1. InSnAs [P43, No. 78]: ML-r²SCAN+rVV10 enthalpy of formation -0.11 eV per atom
2. trigonal Pr2O2Se(0001) on an orthorhombic BaPd(010) substrate: ML-r²SCAN+rVV10 (remark: this method failed a lab check) ideal work of separation (W_sep) 0.68 J/m2
3. Ta3GaC [Cmcm, No. 63]: ML-DFT-r2SCAN electron-phonon resistivity at 300 K 42.2 μΩ·cm
4. rhombohedral RbLuS2(0001) on a zircon GdVO4(100) substrate: ML-r²SCAN+rVV10 (remark: this method failed a lab check) ideal work of separation (W_sep) 0.35 J/m2
5. cubic Si(110) with an orthorhombic KCuO2(010) overlayer: ML-r²SCAN+rVV10 with HSE06 band edges valence band step from Si to KCuO2 -0.72 eV
6. YTi7N7F45 [Fm-3m]: ML-DFT-r2SCAN bulk modulus B0 32.1 GPa
7. Co4Ni5Pt9 [Cmmm, No. 65]: ML-DFT-r2SCAN bulk modulus B0 232 GPa
8. Ca2CdZnSe4 [P21, No. 4]: ML-DFT-r2SCAN κL (avg., isotopically pure, 300 K, r2SCAN-BTE) 1.40 W/mK
9. Rh4Si [P4/nmm, No. 129]: ML-DFT-r2SCAN electron-phonon resistivity at 300 K 22.5 μΩ·cm
10. MgZrZnSb12O22 [I23, No. 197]: ML-r²SCAN, quasi-harmonic to first order direction-averaged linear expansion coefficient αL(300 K) computed with the r2SCAN functional 13.5 ×10⁻⁶ K⁻¹
11. Rb2AlF5 [Pnma, No. 62]: ML-DFT-HSE06 estimated Eg 9.09 eV
12. (010)-oriented K(NH3)2I surface [C2/c, No. 15], from the bulk band edges: ML-DFT-HSE06 E_vac − E_VBM 5.95 eV